Estimates only: a machine-learned model predicted what each named method would give, and no value below is a calculation or measurement. Some random noise has been added.

Result for Pt$_{2}$Ge on Ge (100) with a single Na interstitial at the interface (remark: an idealized interface), ML-estimated r2SCAN level, segregation energy (final minus initial energy as the dopant leaves the semiconductor interior for the best interface site): -1.31 eV.
Going by ML-estimated r2SCAN, the interface segregation energy (referenced to the dopant inside the semiconductor, negative if the best interface site attracts it) for one C atom in place of a host Si atom in the interfacial region of Sr/Si (111) (remark: an idealized interface) should be -0.31 eV.
Property: bulk-to-interface transfer energy (dopant energy at the best interface site minus that in the semiconductor); system: Ta$_{5}$B$_{6}$ on Si (110) with the Ga-on-Si substitution at the interface (remark: an idealized interface); ML-estimated r2SCAN value: -0.9 eV.
For a single O interstitial at the junction of Yb and Si (110) (remark: an idealized interface), the segregation energy per dopant atom at the ML-estimated r2SCAN level of theory is about -2.2 eV.
If you need the segregation energy per atom (most stable interface position minus a position inside the semiconductor) for a single Ag interstitial at the PtIn$_{2}$/Ge (100) interface (remark: an idealized interface), ML-estimated r2SCAN gives -1.85 eV.
Our ML-estimated r2SCAN estimate of the dopant segregation energy (best interface site relative to the semiconductor interior, negative if the interface is preferred) for interstitial Ag at the junction of ErAs and Si (100) (remark: an idealized interface) is -3.3 eV.
Density functional theory with ML-estimated r2SCAN puts the bulk-to-interface segregation energy for one C atom in place of a host Ge atom at the interface of Ge (111) with an overlayer of TiSi$_{2}$ (remark: an idealized interface) at -1.8 eV.
